ML-DFT-r2SCAN predicts that LaSn₂GeN (I4mm, tetragonal) has a K/μ of 2.34.

ML-r2SCAN+rVV10 gives MnSnO3 (R-3) a bulk modulus under hydrostatic loading of 150 GPa.

ML-DFT-r2SCAN gives a neutral missing gold atom (VAu) in CaPt₃AuB (P6/mmm, hexagonal) a ΔM_tot per vacancy of 0.000 μ_B.

ML-r2SCAN+rVV10 with HSE06 band edges gives K₂Pt(111) covered by terbium arsenide (100) (remark: this method failed a lab check; 4f levels left out) a hole barrier height of 1.26 eV.

ML-DFT-r2SCAN predicts that Y2Ni3CuP4 (P-4m2) has a root mean square (RMS) electron velocity on the Fermi surface of 5.27 ×10⁵ m/s.

ML-r2SCAN+rVV10 shifted to the HSE06 gap predicts that K₄BaBr₆ (Cmcm, orthorhombic) has a refractive index at a wavelength of 589 nm of 1.70.

ML-DFT-r2SCAN gives CdZrO₂F₂ (P2₁/c, monoclinic) (at a temperature of 300 K) a median velocity of the phonons responsible for heat conduction of 2.50 km/s.

ML-DFT-r2SCAN gives MgBeTe₂ (R3m, rhombohedral) a maximum g_33 over all directions of 26 mV m/N.

ML-DFT-r2SCAN predicts that Na₂Nb₄O₁₁ (R3̄c, rhombohedral) (at a temperature of 300 K) has a heat-capacity-weighted anharmonic phonon linewidth as a percentage of frequency of 6.88.

ML-DFT-r2SCAN predicts that the (100) surface of OsRhBi₂ (Immm, orthorhombic) has an isotropic surface stress f (tensile positive) of 0.92 N/m.

ML-r2SCAN+rVV10 gives Ba₂MgSbN (P2₁/m, monoclinic) (at a temperature of 300 K) a frequency ω at which the normalized cumulative κ_L reaches 90% of 137 cm^-1.

ML-r2SCAN+rVV10 gives LiCu₆Si (R3̄m, rhombohedral) an electronic density of states at the Fermi level N(E_F) of 0.260 per eV per atom.